Estimated by a model fitted to DFT

| Compound | Functional | Work of separation [J/m²] |
|---|---|---|
| Ti4O5 (101) deposited on LuPd (100) | ML-predicted r2SCAN+rVV10 | 2.8 |
| Zr (0001) deposited on YMg (111) | ML-predicted r2SCAN+rVV10 | 2.5 |